# Estimates from a network trained on simulations for known or invented materials (not first-principles results)

Within ML-r²SCAN+U and HSE06, BiMg<sub>2</sub>V<sub>3</sub>O<sub>12</sub> in C2/c is found to have a maximum polar-mode LO frequency ω<sub>LO</sub> of 1004 1/cm.
Ra<sub>3</sub>SiH<sub>2</sub> in P4<sub>1</sub>2<sub>1</sub>2 was studied in ML-DFT (r2SCAN), where its maximum polar-mode LO frequency ω<sub>LO</sub> equals 884 1/cm.
Within ML-r²SCAN+U and HSE06, Y<sub>2</sub>GeCuO<sub>6</sub> in P2<sub>1</sub>/c is found to have a maximum polar-mode LO frequency ω<sub>LO</sub> of 705 1/cm.
Al<sub>4</sub>Si<sub>3</sub>O<sub>12</sub> in I-42d was studied in ML-PBEsol+U, where its maximum polar-mode LO frequency ω<sub>LO</sub> equals 1112 1/cm.
KGdCuO<sub>3</sub> in Immm was studied in ML-DFT (r2SCAN), where its maximum polar-mode LO frequency ω<sub>LO</sub> equals 654 1/cm.
Within ML-DFT (r2SCAN), KNaHfPbO<sub>5</sub> in P-1 is found to have a maximum polar-mode LO frequency ω<sub>LO</sub> of 699 1/cm.
BaSnGe<sub>2</sub>B<sub>2</sub>O<sub>10</sub> in R-3 was studied in ML-DFT (r2SCAN), where its maximum polar-mode LO frequency ω<sub>LO</sub> equals 1239 1/cm.
Within ML-DFT (r2SCAN), ThOTe in P4/nmm is found to have a maximum polar-mode LO frequency ω<sub>LO</sub> of 512 1/cm.
Sr3CoV2O9 in P21/c was studied in ML-r²SCAN+U and HSE06, where its maximum polar-mode LO frequency ω<sub>LO</sub> equals 884 1/cm.
Within ML-DFT (r2SCAN), BaNi(CO<sub>3</sub>)<sub>2</sub> in R-3c is found to have a maximum polar-mode LO frequency ω<sub>LO</sub> of 1568 1/cm.
Within ML-r²SCAN+U and HSE06, CaMg<sub>2</sub>F<sub>6</sub> in P4<sub>2</sub>/mnm is found to have a maximum polar-mode LO frequency ω<sub>LO</sub> of 607 1/cm.
Within ML-r²SCAN and r²SCAN+rVV10, Li<sub>3</sub>TaNb<sub>2</sub>Se<sub>9</sub> in P31c is found to have a maximum polar-mode LO frequency ω<sub>LO</sub> of 371 1/cm.
Within ML-r²SCAN and HSE06, calcium copper tetrasilicate in P4/ncc is found to have a maximum polar-mode LO frequency ω<sub>LO</sub> of 1275 1/cm.
Within ML-DFT (r2SCAN), PrHo<sub>3</sub>S<sub>6</sub> in P2<sub>1</sub>/m is found to have a maximum polar-mode LO frequency ω<sub>LO</sub> of 345 1/cm.
Within ML-DFT (r2SCAN), lithium orthothiostannate in Pnma is found to have a maximum polar-mode LO frequency ω<sub>LO</sub> of 459 1/cm.
Within ML-r²SCAN+U and HSE06, SrPt(BO3)2 in R-3 is found to have a maximum polar-mode LO frequency ω<sub>LO</sub> of 1370 1/cm.